Crystal & Space group & System & Functional & Remark & Result \\
\hline
hexagonal Ca2Al2InCuF12 & #173 & - & ML-hybrid DFT (HSE06) & - & electronic part of the relative permittivity (εel) 2.23 \\
a-SiO2–P2O5–B2O3 (81 mol% SiO2, 12.5 mol% P2O5, 6.5 mol% B2O3) & - & - & ML-r2SCAN+rVV10 & a learned potential made the glass & energy of formation -2.76 eV/atom \\
Hg0.3125Zn0.6875S0.75Se0.25/Ga0.3125In0.6875As, pseudomorphic on GaAs(001) & - & - & ML-HSE06 with spin–orbit coupling & this method failed a lab check & VBO (Hg0.3125Zn0.6875S0.75Se0.25 relative to In0.6875Ga0.3125As) -1.15 eV \\
CaMg2N2(10-11) [P-3m1] with a TiTe2(0001) [P-3m1] overlayer, lattice match 4 & - & - & ML-r2SCAN+rVV10 with HSE06 band edges & this method failed a lab check & Schottky barrier to the conduction band 2.83 eV \\
BaGeF6(01-12) [R-3m]/BaTiO3(11-20) [R3m] heterojunction, lattice match 2 & - & - & ML-r2SCAN+rVV10 with HSE06 band edges & - & VBO (BaGeF6 relative to BaTiO3) -3.52 eV \\
rhombohedral Ra2LiVCuSF2 & #160 & - & ML-DFT (r2SCAN) & - & bulk modulus K 50.9 GPa \\
tetragonal CaCu2GeS4 (001) surface & #121 & - & ML-DFT (r2SCAN) & - & IP 5.48 eV \\
rhombohedral NaAl2SnP3 & #160 & - & ML-r2SCAN+rVV10 & - & conduction-band effective mass 0.41 m_0 \\
tetragonal ordered PbTe0.8Se0.2 & #139 & - & ML-r2SCAN+rVV10 & - & bulk modulus K 46.7 GPa \\
Ga0.625In0.375As/AlN, pseudomorphic on In0.75Ga0.25As(001) & - & - & ML-HSE06 with spin–orbit coupling & this method failed a lab check & VBO (In0.375Ga0.625As relative to AlN) 1.38 eV \\
InF3 & R-3c & Mg on In's site, in the growth that favours it most & ML-r2SCAN with HSE06 band edges & further charges may be stable & defect formation enthalpy with the Fermi energy at midgap 0.62 eV \\
PtO2(010) [Pnnm] on NiAl(110) [Pm-3m] & - & - & ML-r2SCAN+rVV10 & this method failed a lab check & ideal work of separation 3.96 J m-2 \\
CaMg2N2(0001) [P-3m1]/BN(0001) [P63/mmc] heterojunction & - & - & ML-r2SCAN+rVV10 with HSE06 band edges & - & VBO (CaMg2N2 relative to BN) 3.35 eV \\
orthorhombic Sc4Si (100) surface & #63 & - & ML-DFT (r2SCAN) & - & work function Φ 3.25 eV \\
trigonal Bi4As2S3 (0001) surface & #164 & - & ML-r2SCAN+rVV10 & - & IP 6.28 eV \\
Ta3V7Si6 & P-62m & - & ML-DFT-PBEsol & - & G 108 GPa \\